Every entry in this file is a machine-learned estimate of what the listed functional would return, not a calculated or measured result. Some random noise has been added.

According to estimated r2SCAN, the segregation energy (dopant energy at the best interface site minus that inside the semiconductor) for the HfSn/Ge(001) interface with a single H interstitial (remark: an idealized interface) equals -1.9 eV.
The segregation energy per dopant atom that estimated r2SCAN assigns to the ScP (relaxed from COD 2310238)/Si(001) interface with one Cu atom in an interstitial position (remark: an idealized interface) is about -0.9 eV.
The estimated r2SCAN data give the segregation energy per dopant atom for ZrSi2 on Ge(001) with Ni at an interstitial site at the interface (remark: an idealized interface) as -1.9 eV.
If estimated r2SCAN is used for the C interstitial located at the Ge(001)/LaIr2 boundary (remark: an idealized interface), the resulting segregation energy (negative when the best interface site is more stable than a site inside the semiconductor) is about -4.1 eV.
Note on B substituting for Si sitting between the Mg film and the SiGe(001) surface (remark: an idealized interface): segregation energy per atom (most stable interface position minus a position inside the semiconductor) with estimated r2SCAN is -0.9 eV.
According to estimated r2SCAN, the dopant segregation energy (best interface site relative to the semiconductor interior, negative if the interface is preferred) for substitutional S where Pd2B (relaxed from COD 1511294) meets Si(001) (remark: an idealized interface) equals about -2.01 eV.
The estimated r2SCAN segregation energy per atom (most stable interface position minus a position inside the semiconductor) for the Hf_i defect at the junction of ZrMo2 and Si(111) (remark: an idealized interface) is -2.4 eV.
Property: dopant segregation energy (positive if the dopant prefers the semiconductor interior to every interface site); system: Bi substituting for Si at the interface of Si(001) with an overlayer of Ta2AlC (MAX phase) (remark: an idealized interface); estimated r2SCAN value: -0.3 eV.
In the estimated r2SCAN description of Ir on Si(111) with an interstitial Hf atom at the interface (remark: an idealized interface), the interface segregation energy (lowest-energy interface site minus semiconductor bulk site) is about -3.5 eV.
Property: segregation energy; system: an interstitial Sc atom placed at the Ni2Ge-on-Si(110) interface (remark: an idealized interface); estimated r2SCAN value: about -2.9 eV.
Here the minimum segregation energy (interface minus semiconductor interior, at the most favourable site) for substitutional Mg at the NbSi2 (CrSi2 type)/SiGe(110) interface (remark: an idealized interface) is given by estimated r2SCAN as about -2.22 eV.
For substitutional Be on the Ge site located at the Ge(111)/Tl boundary (remark: an idealized interface), estimated r2SCAN gives the minimum segregation energy (interface minus semiconductor interior, at the most favourable site) as about 0.09 eV.
We consider an interstitial B atom located at the Si(110)/ZrH boundary (remark: an idealized interface), for which the estimated r2SCAN segregation energy (minimum dopant energy over interface sites minus its energy within the semiconductor) is about -4.15 eV.
For interstitial Ti at the buried interface of W (bcc)-covered Si(111) (remark: an idealized interface), the estimated r2SCAN dopant segregation energy is about -1.9 eV.
Question: For the Pd2As (relaxed from COD 9012381)/Si(001) interface with a single vanadium interstitial (remark: an idealized interface), what is the best-site segregation energy (interface minus semiconductor interior) in estimated r2SCAN? Answer: -2.04 eV.
